Estimates for ideal, clean interfaces

1. NdZn(110) [Pm3̄m]/magnesium fluoride (110) [P4₂/mnm] interface: ML-predicted r2SCAN+rVV10 (remark: this method failed a lab check: work of separation) ideal work of separation (W_sep) 0.83 J m⁻²
2. rhodium(100) [Fm3̄m]/gadolinium scandate (100) [Pnma] interface: ML-predicted r2SCAN+rVV10 (remark: this method failed a lab check: work of separation) ideal work of separation (W_sep) 2.17 J m⁻²
3. Pd₃Te₂(010) [Cmcm]/Ba₂OTe(001) [P4/nmm] interface: ML-predicted r2SCAN+rVV10 (remark: this method failed a lab check: work of separation) ideal work of separation (W_sep) 0.72 J m⁻²
4. copper disulfide (100) [Pa3̄]/SrHg(110) [Pm3̄m] interface: ML-predicted r2SCAN+rVV10 ideal work of separation (W_sep) 1.87 J m⁻²
5. cadmium(0001) on Si-terminated pentamolybdenum trisilicide (110) (W5Si3 structure): ML-predicted r2SCAN+rVV10 (remark: this method has passed no lab check, and failed one on pairs that react) separation work 1.36 J m⁻²
6. MgAu(110) [Pm3̄m]/aluminum fluoride (011̄2) [R3̄c] interface: ML-predicted r2SCAN+rVV10 (remark: this method failed a lab check: work of separation) ideal work of separation (W_sep) 0.72 J m⁻²
7. CsCuO(010) [Cmcm]/gadolinium niobate (110) [C2/c] interface: ML-predicted r2SCAN+rVV10 ideal work of separation (W_sep) 1.37 J m⁻²
8. YCu₅(0001) [P6/mmm]/tantalum disilicide (0001) [P6₄22] interface: ML-predicted r2SCAN+rVV10 ideal work of separation (W_sep) 4.37 J m⁻²
9. magnesium germanium phosphide (001) [I4̄2d]/MgBe₂N₂(0001) [P3̄m1] interface: ML-predicted r2SCAN+rVV10 ideal work of separation (W_sep) 0.72 J m⁻²
10. BiTi₈O₇(010) [Cmmm]/VFeSb(110) [F4̄3m] interface: ML-predicted r2SCAN+rVV10 (remark: this method failed a lab check: work of separation) ideal work of separation (W_sep) 2.31 J m⁻²
11. nickel monosilicide (001) [Pnma]/Pm(0001) [P6₃/mmc] interface: ML-predicted r2SCAN+rVV10 ideal work of separation (W_sep) 3.41 J m⁻²
12. CaMg₂Sb₂(101̄1) [P3̄m1]/zinc telluride (110) [F4̄3m] interface: ML-predicted r2SCAN+rVV10 ideal work of separation (W_sep) 0.32 J m⁻²
13. cadmium selenide (100) [F4̄3m]/thorium oxytelluride (001) [P4/nmm] interface: ML-predicted r2SCAN+rVV10 ideal work of separation (W_sep) 0.43 J m⁻²
14. niobium disilicide (0001) [P6₂22]/MgAg(110) [Pm3̄m] interface: ML-predicted r2SCAN+rVV10 ideal work of separation (W_sep) 2.29 J m⁻²
15. dicobalt silicide (001) [Pnma]/chromia(011̄2) [R3̄c] interface: ML-predicted r2SCAN+rVV10 (remark: this method failed a lab check: work of separation) ideal work of separation (W_sep) 1.99 J m⁻²
16. Fm-3m Co(100) on P63mc GaN(10-10): ML-predicted r2SCAN+rVV10 (remark: this method failed a lab check: work of separation) ideal work of separation (W_sep) 2.39 J m⁻²
17. P-421c Pd4Se(100) on Fm-3m Co(100): ML-predicted r2SCAN+rVV10 ideal work of separation (W_sep) 3.58 J m⁻²
18. ZrW₂(110) [Fd3̄m]/dysprosium oxide (110) [Ia3̄] interface: ML-predicted r2SCAN+rVV10 (remark: this method failed a lab check: work of separation) ideal work of separation (W_sep) 2.52 J m⁻²
19. Ti(0001) on TaSi2(11−21) (C40 structure): ML-predicted r2SCAN+rVV10 (remark: this method has passed no lab check, and failed one on pairs that react) separation work 4.58 J m⁻²
20. indium(101) [I4/mmm]/barium oxide (100) [Fm3̄m] interface: ML-predicted r2SCAN+rVV10 (remark: this method failed a lab check: work of separation) ideal work of separation (W_sep) 0.69 J m⁻²
21. iridium(001) on yttrium orthovanadate (110) (zircon structure): ML-predicted r2SCAN+rVV10 (remark: this method failed a lab check: a work of adhesion's change between two substrates) separation work 1.31 J m⁻²
22. Im-3m Cs(110) on P63/mmc Ti2AlN(10-10): ML-predicted r2SCAN+rVV10 ideal work of separation (W_sep) 0.51 J m⁻²
23. Mn₂Au(110) [I4/mmm]/tin(101) [I4₁/amd] interface: ML-predicted r2SCAN+rVV10 ideal work of separation (W_sep) 1.77 J m⁻²
24. aluminum(100) [Fm3̄m]/scandium diboride (112̄0) [P6/mmm] interface: ML-predicted r2SCAN+rVV10 ideal work of separation (W_sep) 2.96 J m⁻²